Estimated by a model fitted to DFT

tetragonal TiGa3(001) on a hexagonal Ta3AlC2(0001) substrate was studied in ML-predicted r²SCAN+rVV10, where its separation work equals 4.49 J m⁻².

Within ML-predicted r²SCAN+rVV10, a Ta(110)/YB6(111) stack (remark: this method has passed no lab check, and failed one on pairs that react) is found to have an ideal work of separation (W_sep) of 4.38 J m⁻².

Within ML-predicted r²SCAN+rVV10, cubic Cs2SnCl6(100) on a cubic BaTe(100) substrate is found to have a separation work of 0.2 J m⁻².

P6/mmm VB2(10-11) on Im-3m V(100) was studied in ML-predicted r²SCAN+rVV10, where its separation work equals 4.38 J m⁻².